Calculated results with some random noise added

## baddeleyite-type HfO2, 1NN complex of C on the O sublattice with the Ba-on-Hf substitution
approximate HSE06 results
remark: the host may rearrange around Ba_Hf–C_O(+6); Ba_Hf–C_O(+6) may not be converged; the host may rearrange around Ba_Hf–C_O(+4); Ba_Hf–C_O(+4) may not be converged
E(+6/+4) − E_VBM: 0.34 eV